Properties predicted by machine learning for materials that may not exist:

ML-r2SCAN predicts that the (100) surface of Ca4MoN4 (space group P21/c) (from the bulk band edges) has an ionization potential of 2.4 eV.
ML-HSE06 gives a (001)-oriented surface of Gd2SiO4(SnN2) (space group P-1, No. 2) (from the bulk band edges) an ionization potential of 5.7 eV.